# Values estimated by a neural network for real and hypothetical materials

We ran ML-r2SCAN+rVV10 shifted to the HSE06 gap on cesium lithium neptunium chloride (Cs₂LiNpCl₆) (No. 225) and found that its direct absorption at 589 nm is 0 per μm. We ran ML-r2SCAN shifted to the HSE06 gap on SrNb2O6 (P-31m) and found that its direct absorption at 589 nm is 0 per μm. When triclinic VYSe<sub>2</sub>S<sub>2</sub> (P-1) is calculated with ML-r2SCAN shifted to the HSE06 gap, the direct absorption at 589 nm is 1 per μm. When monoclinic Nb<sub>13</sub>AgO<sub>33</sub> (C2) is calculated with ML-r2SCAN shifted to the HSE06 gap, the direct absorption at 589 nm is 0 per μm.